Surrogate-model predictions

| Formula | Theory | Work of separation [J/m²] |
|---|---|---|
| Y2BiO2(001) (I4/mmm)/Sr2Ru3O10(10-1) (C2/m) | estimated r²SCAN+rVV10 | 3.81 |
| I4/mcm TlSe(100) on F-43m InP(111)B | estimated r²SCAN+rVV10 | 0.89 |
| PdF4(100) (Fdd2)/Ge(100) (Fd-3m) | estimated r²SCAN+rVV10 | 3.9 |
| Pnma TaVO5(100) on Pmn21 Ag3PSe4(110) | estimated r²SCAN+rVV10 | 0.2 |